Al2 N5 Ta1 Zr1 (P6₃mc) | ML-r2SCAN | formation energy from the elements: -1.4 eV per atom